Machine-learning estimates, not calculations

* film of vanadium(110) on dysprosium oxide (110): ML-r2SCAN+rVV10 (remark: this method failed a lab check: work of separation) work of interfacial separation 2.25 J/m²
* SnO2-terminated barium stannate (001)–copper(111) interface: ML-r2SCAN+rVV10 (remark: this method failed a lab check: a work of adhesion's change between two substrates) work of separation (WoS) 1.54 J/m²
* film of aluminum titanate (010) on potassium iodide (110): ML-r2SCAN+rVV10 work of interfacial separation 0.32 J/m²
* film of CaIr2P2(10-10) on cesium lead fluoride (100): ML-r2SCAN+rVV10 work of interfacial separation 0.98 J/m²
* magnesium diboride (10−11)–hafnium(0001) interface: ML-r2SCAN+rVV10 (remark: this method has passed no lab check, and failed one on pairs that react) work of separation (WoS) 4.09 J/m²
* film of nickel germanide (001) on iridium trifluoride (10-14): ML-r2SCAN+rVV10 (remark: this method failed a lab check: work of separation) work of interfacial separation 2.64 J/m²
* film of LaGa2(0001) on Ni2In3(0001): ML-r2SCAN+rVV10 work of interfacial separation 2.6 J/m²
* I4/mcm Co2B(101) on Pnma Ni3B(010): ML-r2SCAN+rVV10 work of interfacial separation 4.92 J/m²
* film of strontium selenide (100) on lead telluride (100): ML-r2SCAN+rVV10 work of interfacial separation 0.8 J/m²
* I-42d AgAlTe2(101) on P6222 CrSi2(10-10): ML-r2SCAN+rVV10 work of interfacial separation 1.47 J/m²
* film of Al5C3N(0001) on aluminum antimonide (111)B: ML-r2SCAN+rVV10 work of interfacial separation 0.81 J/m²
* film of tantalum hemicarbide (10-10) on cobalt monoboride (110): ML-r2SCAN+rVV10 work of interfacial separation 5.65 J/m²
* Im-3m Mo(100) on P21/c Co2Al9(101): ML-r2SCAN+rVV10 work of interfacial separation 4.47 J/m²
* film of cesium hexachloroplatinate (100) on lutetium oxide (100): ML-r2SCAN+rVV10 work of interfacial separation 0.94 J/m²
* film of bismuth(01-12) on lanthanum nitride (100): ML-r2SCAN+rVV10 (remark: this method failed a lab check: work of separation) work of interfacial separation 0.87 J/m²
* film of RbHoS2(0001) on barium molybdate (101): ML-r2SCAN+rVV10 work of interfacial separation 0.66 J/m²
* film of lead bromide (100) on magnesium dititanate (001): ML-r2SCAN+rVV10 work of interfacial separation 0.34 J/m²
* P4/mmm TaRu(110) on Fm-3m YN(100): ML-r2SCAN+rVV10 (remark: this method failed a lab check: work of separation) work of interfacial separation 2.87 J/m²
* film of platinum silicide (100) on tantalum carbide (100): ML-r2SCAN+rVV10 work of interfacial separation 2.4 J/m²
* film of HfIr3(110) on zinc selenide (100): ML-r2SCAN+rVV10 (remark: this method failed a lab check: work of separation) work of interfacial separation 2.18 J/m²
* film of titanium(0001) on NbGa3(112): ML-r2SCAN+rVV10 work of interfacial separation 3.91 J/m²
* film of Gd2BiO2(001) on barium hydride chloride (101): ML-r2SCAN+rVV10 (remark: this method failed a lab check: work of separation) work of interfacial separation 1.02 J/m²
* Fm-3m Na2Se(110) on Pa-3 RuTe2(100): ML-r2SCAN+rVV10 work of interfacial separation 0.43 J/m²
* rock salt-structured tantalum nitride (110)–aluminum(111) interface: ML-r2SCAN+rVV10 (remark: this method has passed no lab check, and failed one on pairs that react) work of separation (WoS) 3.44 J/m²